| Formula | Space group | Functional | Ratio of bulk modulus to shear modulus |
|---|---|---|---|
| AuP$_{3}$O$_{9}$ | Cc, monoclinic | ML-DFT (r2SCAN) | 1.63 |
| Bi$_{2}$VO$_{4}$ | I4/mmm, tetragonal | ML-r2SCAN+U | 2.51 |
| BaCa3Mn4O12 | P-6m2 | ML-r2SCAN+U | 1.84 |
| Hf$_{4}$CN$_{3}$ | Pmmm, orthorhombic | ML-DFT (r2SCAN) | 1.46 |